## KNbxSb1−xO3 (x = 0.5)/CaZrO3 heterostructure grown on CaSnO3(001)
an ML model of a dielectric-dependent hybrid + SOC results
remark: this method failed a lab check
VBO (KNb0.5Sb0.5O3 relative to CaZrO3): -0.07 eV

## NbHfB2 [Amm2, no. 38]
ML-PBEsol + SOC results
room-temperature resistivity: 14.0 μΩ cm

## Co3RuBe4 (100) surface [Fmm2, no. 42]
an ML model of the study of adsorption in HSE06+D4 (starting from r2SCAN's structures) results
O* adsorption energy ΔE_ads (hybrid DFT, HSE06+D4): -1.46 eV

## InxGa1−xN (x = 0.375)/GaSb heterostructure grown on ZnO(10−10)
ML-HSE06 + SOC results
remark: this method failed a lab check
CBO (GaSb relative to In0.375Ga0.625N): 0.59 eV

## GaN (0001) with a HfPd3 overlayer
ML-DFT (r2SCAN) results
γ_int: 1.67 J m⁻²

## perovskite dysprosium orthogallate
ML-r2SCAN+rVV10 results
total (electronic + ionic) dielectric constant: 17.9

## Im-3m Li(110) on P-421m BaS3(001), fit 2
ML-r2SCAN+rVV10 results
remark: this method failed a lab check
W_sep: 2.85 J m⁻²

## C15H10CsBrO5 [P2_1, no. 4]
ML-r2SCAN+rVV10 results
m_h: 10.6 m₀

## Zr (0001)–MnP-structured NiSi (011) interface
ML-r2SCAN+rVV10 results
remark: this method failed a lab check
W_sep: 4.01 J m⁻²

## TeCrSnO6 [P4_2nm, no. 102]
ML-hybrid DFT (HSE06) results
electronic contribution to the dielectric constant: 4.37

## CaBiO2Br (010) surface [Cmcm, no. 63], from the bulk band edges
ML-hybrid DFT (HSE06) results
ionization potential (IP): 7.04 eV

## zirconium dialuminide [Fddd, no. 70], aluminum vacancy (V_{Al}) diffusion, path: the easiest
ML-HSE06 on a learned potential's paths results
activation barrier for hopping: 0.58 eV

## Tl2ZrI6 [R-3, no. 148]
ML-r2SCAN+rVV10 results
electron band mass: 1.80 m₀

## melt-quenched amorphous SnO2-ZnO-In2O3-HfO2 (molar ratio 44.2:32:10.5:13.3)
ML-r2SCAN with HSE06's shift results
remark: a learned potential made the glass; this method failed a lab check
estimated optical band gap (Tauc): 2.56 eV

## MnGeO4 [P2/c, no. 13]
ML-r2SCAN+U results
m_h: 2.70 m₀

## amorphous Hf55Ti24Al13Si8 oxide
ML-r2SCAN+rVV10 results
remark: a learned potential made the glass
Young's modulus of elasticity: 136 GPa

## Ba2MgSbO6 [R-3m, no. 166]
ML-DFT (r2SCAN) results
remark: without LO-TO splitting
highest phonon wavenumber at q = 0 (without LO–TO splitting): 710 1/cm

## BaIn2 [Imma, no. 74]
ML-DFT (r2SCAN) results
E_form: -0.65 eV per atom

## Ag6Ni16Ge7 [Fm-3m, no. 225]
ML-r2SCAN, quasi-harmonic to first order results
α_V/3 at 300 K (r2SCAN): 14.1 ppm/K

## I4/mmm TiAl3(112) on P21/m HfSe3(001)
ML-r2SCAN+rVV10 with HSE06 band edges results
remark: this method failed a lab check
electron Schottky barrier: 0.12 eV

## ScCoAs2 [P4/nmm], (112) surface
an ML model of the study of adsorption in HSE06 (starting from r2SCAN's structures) results
HSE06 adsorption energy of H: -0.47 eV

## Na3AgO2 [Ibam, no. 72], nitrogen on the oxygen site (N_{O})
ML-r2SCAN with HSE06 band edges results
remark: further charges may be stable
(0/-) thermodynamic transition level above the valence band edge: 1.66 eV

## cubic BP (110)/orthorhombic InS (010) heterostructure
ML-r2SCAN+rVV10 with HSE06 band edges results
VBO (BP relative to InS): 0.44 eV

## Zr4N3 (01-15) surface [R-3m, no. 166]
ML-r2SCAN+rVV10 results
E_vac − E_F: 3.08 eV